# Learned estimates of DFT results for real and hypothetical materials (not calculations)

With ML-r2SCAN+rVV10, we obtain for Rb2Zn2AsP (P4mm) a distance to the next valence band of 0.002 eV. With ML-r2SCAN+rVV10, we obtain for monoclinic Ba$_{2}$Ag$_{2}$O$_{3}$ (C2/m, #12) a distance to the next valence band of 0.019 eV. With ML-r2SCAN+rVV10, we obtain for monoclinic Ag$_{2}$KPaSe$_{4}$ (P2/m, #10) a distance to the next valence band of 0.516 eV. With ML-r2SCAN+rVV10, we obtain for Ca12GeSe4S12 (I-4) a distance to the next valence band of 0.757 eV.